Estimated by a model fitted to DFT

At the estimated HSE06 level, the F_O-W_Hf pair in zircon-type HfSiO4 (remark: shallow levels aren't counted) shows a ε(+1/0) referenced to the valence band edge of 5.06 eV.
At the surrogate HSE06 level, a nearest-neighbor pair of zirconium on the indium site and silicon in place of one oxygen atom in bixbyite In2O3 (Ia-3) (remark: shallow levels aren't counted) shows a +3/+1 ionization level above the VBM of 1.76 eV.